Approximate values: calculated results with some random noise added.

The predicted E_bind (isolated defects minus complex) for neutral defects for a Hᵢ-S_{As} pair in CuAu-I ordered GaInAs₂ (P4̄m2, chemically ordered alloy), using approximate HSE06, is -0.34 eV.
If you need the E_bind (isolated defects minus complex) for neutral defects for a Hᵢ-Na_{Cu} pair in cuprite red copper oxide, approximate HSE06 gives about 0.5 eV.
The approximate HSE06 E_bind (isolated defects minus complex) for neutral defects for an Y_{Zr}-Ge_{Zr} pair in monoclinic zirconium(IV) oxide is about 0.57 eV.
For F on O's site next to Li on Ga's site in β-Ga2O3 (C2/m), we find the approximate HSE06 E_bind (isolated defects minus complex) for neutral defects to be 4.19 eV.
Property: E_bind (isolated defects minus complex) for neutral defects; system: a Ti_{Hf}-Mg_{Hf} pair in ferroelectric orthorhombic hafnium(IV) oxide (remark: the host may rearrange around Mg_Hf–Ti_Hf(0); the host may rearrange around Mg_Hf(0)); approximate HSE06 value: 1.01 eV.
Applied to a Nb_{Hf}-Al_{Hf} pair in m-hafnium(IV) oxide, approximate HSE06 gives the E_bind (isolated defects minus complex) for neutral defects as about 3.96 eV.
Within approximate HSE06, the E_bind (isolated defects minus complex) for neutral defects for Nb on Hf's site next to Si on Hf's site in monoclinic HfO2 (P21/c) comes to about -0.23 eV.
For a system consisting of a Hᵢ-F_{O} pair in wurtzite zinc monoxide, the approximate HSE06 E_bind (isolated defects minus complex) for neutral defects is about -0.09 eV.
With exchange and correlation described by approximate HSE06, the E_bind (isolated defects minus complex) for neutral defects for a Cᵢ-Ge_{Si} pair in 4H-carborundum is -0.3 eV.
In the approximate HSE06 description of Ge on In's site next to Mg on In's site in bixbyite In2O3 (Ia-3), the E_bind (isolated defects minus complex) for neutral defects is 2.39 eV.
As for Sr on La's site next to a vacancy of Al in rhombohedral LaAlO3 (R-3c) (remark: the host may rearrange around Sr_La–v_Al(0)), the E_bind (isolated defects minus complex) for neutral defects with approximate HSE06 comes out at 1.6 eV.
According to approximate HSE06, the E_bind (isolated defects minus complex) for neutral defects for a Fᵢ-P_{N} pair in wurtzite gallium mononitride (remark: F_i can rearrange into a lower defect) equals -0.1 eV.
The approximate HSE06 result for the E_bind (isolated defects minus complex) for neutral defects of a Cᵢ-Cᵢ pair in diamond (carbon) is 7.05 eV.
Result for a Fᵢ-Fᵢ pair in 4H-carborundum, approximate HSE06 level, E_bind (isolated defects minus complex) for neutral defects: about 3.1 eV.
We consider a Hᵢ-N_{O} pair in cubic diindium trioxide, for which the approximate HSE06 E_bind (isolated defects minus complex) for neutral defects is about 1.56 eV.
The predicted E_bind (isolated defects minus complex) for neutral defects for a V_{O}-Nb_{Ti} pair in tetragonal strontium titanium trioxide (I4/mcm) (remark: sensitive to the host's soft mode; the perfect host can distort, which the reference lacks), using approximate HSE06, is -0.17 eV.
For the E_bind (isolated defects minus complex) for neutral defects for a V_{N}-Hf_{Si} pair in β-trisilicon tetranitride (P6₃/m), the approximate HSE06 value is 2.10 eV.
